Crystal; Symmetry; Case; Method; Remark; Result
Mg0.0625Zn0.9375O/Al0.75Ga0.25N on GaN(0001); -; -; ML-HSE06+SOC; this method failed a lab check; ΔEv (Mg₀.₀₆₂₅Zn₀.₉₃₇₅O relative to Al₀.₇₅Ga₀.₂₅N) 0.49 eV
non-crystalline aluminum tungsten oxide (Al₀.₈₄W₀.₁₆O₁.₇₄); -; -; ML-r2SCAN+rVV10; a learned potential made the glass; Young's modulus 124 GPa
MgZn7PdAu3; P4/mmm; (001) surface; ML-r2SCAN; -; E_surf 0.85 J/m^2
Fm-3m MgO(100) on F-43m CdTe(110); -; -; ML-r2SCAN+rVV10 with HSE06 band edges; -; ΔEv (MgO relative to CdTe) -1.07 eV
monolayer GaS on ZrC(100); -; -; ML-r2SCAN+rVV10; -; unrelaxed separation energy per unit area 0.50 J/m^2
V₅Ti₃Ge₂H₅O₂₅; P3m1, No. 156; -; ML-r2SCAN+U; -; conduction-band effective mass 4.9 m0
RbAl(SeO4)2; P-3; -; ML-r2SCAN; -; conduction-band effective mass 0.62 m0
Rh₂KSe₂; I4/mmm, No. 139; -; ML-r2SCAN; -; bulk elastic modulus 51.4 GPa